{"formula": "a-SiO2/a-HfO2 interface with Nd–W oxide interlayer (cation ratio 50:50)", "xc": "ML-r²SCAN", "remark": "a learned potential made the glass; this method failed a lab check; the HfO2 is largely crystalline", "Vth change [V]": -0.352}